Surrogate-model predictions

Q: What does surrogate r2SCAN+rVV10 give for Fm-3m MgSe(100) on Ibam SiS2(010)?
A: The work of separation is 0.35 J m-2.

Q: What does surrogate r2SCAN+rVV10 give for the interface between Ba(110) and TaN-ended Ta2N(−12−11) (remark: this method has passed no lab check, and failed one on pairs that react)?
A: The work of separation is 1.69 J m-2.

Q: What does surrogate r2SCAN+rVV10 give for orthorhombic V3B4(001) on hexagonal MoTe2(0001) (remark: this method failed a lab check: work of separation)?
A: The work of separation is 1.79 J m-2.

Task: estimate the surrogate r2SCAN+rVV10 result for the interface between Pd(001) and V-ended V2AlC(0001) (remark: this method has passed no lab check, and failed one on pairs that react).
Answer: work of separation 5.22 J m-2